Machine-learning estimates, not calculations

Task: estimate the surrogate HSE result for Sr on Zn's site next to W on In's site in InGaZnO4 (P2/m) (an ordered alloy) (remark: shallow levels aren't counted).
Answer: trap level Et − Ev (2+/+) 2.62 eV